Estimates for ideal, clean interfaces

| Formula | Method | Work of separation [J m-2] |
|---|---|---|
| Si(100) with a Sr₂TiO₄(110) overlayer | ML-predicted r²SCAN+rVV10 | 1.2 |